# ML estimates for materials that may not exist (not simulated directly)

Calculations on K6PbSe4 in P63mc with ML-HSE06 yield an estimated E_gap of 2.5 eV.
Calculations on the (102) surface of LaTeF in P4/nmm (from the bulk band edges) with ML-HSE06 yield an ionisation energy of 4.8 eV.
With ML-r²SCAN with HSE06 band edges, we obtain for a HfB2/Ga2AsSb(110) Schottky junction (remark: this method failed a lab check) an n-type barrier height of 0.1 eV.
Calculations on tetragonal AlZnNi16 in #139 with ML-r2SCAN yield a formation energy from the elements of -0.1 eV atom⁻¹.